Machine-learning estimates, not calculations

| formula | method | remark | work of separation per unit area [J m⁻²] |
|---|---|---|---|
| film of TmAu(111) (Pm3̄m) on BAs(110) (F4̄3m) | ML-estimated r2SCAN+rVV10 | this method failed a lab check: work of separation | 2.14 |
| film of HfSi₂(010) (Cmcm) on Bi(011̄2) (R3̄m) | ML-estimated r2SCAN+rVV10 | - | 1.81 |